Neither calculated nor measured, every value below is a machine-learned model's estimate of what the named method would find. Some random noise has been added.

ML-predicted HSE06 predicts the defect-defect binding energy for C on the Si sublattice as a nearest neighbour of a single Zr atom replacing Ge in SiGe (remark: all defects neutral) to be 1.4 eV.
In ML-predicted r2SCAN, the interface segregation energy associated with substitutional P on the Si site at the interface of Y2In on Si(001) (remark: an idealized interface) is about -1.7 eV.
For zinc-blende ZnS with interstitial H sitting right next to Te on the S sublattice, the ML-predicted HSE06 binding energy (neutral pair relative to its separate neutral parts, positive if bound) is about 0.7 eV.
The solute segregation energy (energy with the dopant at its preferred interface site less that with it in the semiconductor) obtained with ML-predicted r2SCAN for a single Ni interstitial located at the Ge(001)/Hf5Si3 (Mn5Si3 type) boundary (remark: an idealized interface) is about -1.5 eV.
For the Sn monovacancy directly beside an extra Mo atom between lattice sites in SnO, the binding energy (cost of moving the two defects far apart, all species neutral) expected from ML-predicted HSE06 is about 2.3 eV.
